Rough figures, taken from calculations and perturbed at random.

Property: VBO (WSe2 relative to Si3Ge); system: the hexagonal WSe2(0001)/tetragonal Si3Ge(110) [diamond structure (100)] interface; approximate r²SCAN+rVV10 with HSE06 band edges value: -0.30 eV.
Property: CBO (In0.9375Al0.0625Sb relative to CdTe); system: the CdTe–Al0.0625In0.9375Sb heterointerface on InSb(110) (remark: this method failed a lab check: barrier for electrons); approximate HSE06 + SOC value: about -0.41 eV.
If approximate HSE06 (VASP, unrelaxed) is used for the B-on-Si defect in atomic layer 4 (site 2, next to 4 Si atoms) of the Si/amorphous Ti0.50Si0.50 junction, sample 5, the resulting n-SBH change is about 0.77 eV.
We report the approximate r²SCAN energy barrier for three-dimensional migration for Se migration by the vacancy mechanism in ZnTe (F-43m, zinc-blende, on Te's site, paired with a vacancy of Te, charge 0) as about 1.98 eV.
The segregation energy relative to bulk silicon obtained with approximate r²SCAN for tellurium occupying germanium or silicon sites at the interface of silicon grown on (001)-oriented Si0.75Ge0.25 (1.66 × 10¹⁴ atoms per square centimeter) (remark: the alloy is an ordered stand-in) is -0.05 eV.
The (4+/3+) level's depth below the conduction band minimum that approximate HSE06 assigns to N on O's site next to a vacancy of Ga in β-Ga2O3 (C2/m) (remark: N_O–v_Ga can rearrange into a lower defect) is 1.91 eV.
The table lists the approximate HSE06 binding energy of the complex for neutral defects (isolated defects minus complex) for the In(Ga)-H(i) associate in β-gallium oxide as 0.07 eV.
The approximate HSE06 prediction for the energy barrier for three-dimensional migration of argon diffusing interstitially in gallium arsenide (q=0) is 1.34 eV.
Approximate r²SCAN | the C(O)-C(O) associate in ordered Hf0.5Zr0.5O2 (No. 7, chemically ordered alloy) (remark: a level of C_O–C_O may be missing) | metastable (3+/2+) level relative to the valence band maximum | 0.35 eV
System: cubic ZrB12(110) on cubic InAs(110) (remark: this method failed a lab check: a barrier's change between two metals on one substrate); functional: approximate r²SCAN+rVV10 with HSE06 band edges; p-type Schottky barrier height: about 0.4 eV.
The table lists the approximate HSE06 energy barrier for three-dimensional migration for calcium diffusing interstitially in anatase titanium dioxide (q=+2) as 0.63 eV.
The approximate HSE06 result for the binding energy of the complex for (Sr(Hf)–Ta(Hf))^{3-} from Sr(Hf)^{2-} + Ta(Hf)^{-} (isolated defects minus complex) of the Sr(Hf)-Ta(Hf) associate in monoclinic hafnium oxide is 0.1 eV.
The approximate HSE06 result for the binding energy of the complex for neutral defects (isolated defects minus complex) of the Ga(Zr)-Ti(Zr) associate in baddeleyite (zirconia) is -0.40 eV.
As for the Pt(Si)-Sn(Si) associate in silicon, the binding energy of the complex for (Pt(Si)–Sn(Si))^{0} from Pt(Si)^{0} + Sn(Si)^{0} (isolated defects minus complex) with approximate r²SCAN comes out at 0.2 eV.
As for the As(Ge)-V(O) associate in rutile germanium dioxide (No. 136), the minimum computed energy of the pair at 3.93 Å relative to the pair at its shortest separation (total charge +3) with approximate r²SCAN comes out at about -0.4 eV.
For the binding energy of the complex for (N(O)–Y(Zr))^{4+} from N(O)^{5+} + Y(Zr)^{-} (isolated defects minus complex) for the N(O)-Y(Zr) associate in zircon (ZrSiO4) (remark: N_O–Y_Zr(+4) may not be converged; the host may rearrange around N_O–Y_Zr(+4); N_O(+5) can rearrange into a lower defect; N_O(+5) may not be converged; the host may rearrange around N_O(+5)), the approximate PBE0 value is about 2.1 eV.
Question: For Cr migration by the vacancy mechanism in Ta (Im-3m, bcc, on Ta's site, paired with a vacancy of Ta), what is the diffusion activation energy in approximate r²SCAN? Answer: about 4.7 eV.
